compound & symmetry & case & method & remark & result \\
\hline
BiCo2Se5Y & No. 6 & - & ML-r2SCAN+rVV10 & - & CBM effective mass 2.19 m₀ \\
amorphous silicon lanthanum strontium oxynitride (Si0.77La0.18Sr0.05O1.262N0.399) & - & - & ML-r²SCAN & a learned potential made the glass & energy of formation per atom -2.59 eV atom⁻¹ \\
Zr5ZnGe3 & P63/mcm & (11-21) surface & ML-r²SCAN & - & E_vac − EF 3.90 eV \\
Pd3Ti2 & No. 129 & - & ML-r²SCAN & - & ΔEf -0.62 eV atom⁻¹ \\
P & No. 64 & dilute point defect B_{P} & ML-r2SCAN+rVV10 & - & dissolution energy from the elemental solute 0.88 eV \\
Ni3Sn4–AlAs(001) interface & - & - & ML-r²SCAN & - & γ_int 0.99 J/m² \\
Cr6Re4RuW7Zr8 & No. 166 & (21-37) face & ML-r²SCAN & - & surface energy 3.03 J/m² \\
Re in Pt at 650 K & - & - & ML-r²SCAN & - & segregation free energy at grain boundaries (ΔF_seg) 0.00 eV \\
WIr3–BP(001) interface & - & - & ML-r²SCAN & - & γ_int 1.76 J/m² \\
In2MgSc3 & No. 164 & (11-21) face & ML-RPBE & - & H adsorption energy (RPBE) -0.95 eV \\
amorphous W0.87B0.13 & - & - & ML-r²SCAN & a learned potential made the glass & density 16.65 g cm⁻³ \\
cubic CdSe(100)/cubic Cu2O(111) heterointerface & - & - & ML-r2SCAN+rVV10 with HSE06 band edges & - & valence-band offset (CdSe minus Cu2O) -0.42 eV \\